Surrogate-model predictions

Compound  Theory  Work of separation [J/m²]
Pt<sub>3</sub>Ge<sub>2</sub>(100) covered by MnIr(110)  surrogate r2SCAN+rVV10  3.95